# Neural-network predictions for materials that may not exist (not first-principles results)

[ML-r2SCAN] rhombohedral Be2NH (01-12) in R-3m: specific surface energy = 0.69 J/m2